Machine-learning estimates, not calculations

wurtzite GaN, single Ge atom replacing Ga paired with substitutional Ca on the Ga site at nearest-neighbour distance / estimated HSE06 / binding energy, neutral complex from neutral partners 3.27 eV
diamond, complex of a Be_C substitution and gallium on the carbon site / surrogate HSE06 / binding energy associated with Be_C(+1) + Ga_C(0) → Be_C–Ga_C(+1) 4.86 eV
Hf0.5Zr0.5O2 in hafnia's polar orthorhombic form, with Hf and Zr in alternate (001) planes, Sr_Hf substitutional defect immediately neighbouring a vacancy left by a missing Zr atom / ML-estimated HSE06 (remark: shallow levels aren't counted) / position of the -2/-4 level above the VBM 2.07 eV
wurtzite ZnO [P63mc], Ni_i-Zn_i pair / ML-predicted HSE06 (remark: shallow levels aren't counted) / location of ε(+4/+3) above the valence band edge 0.21 eV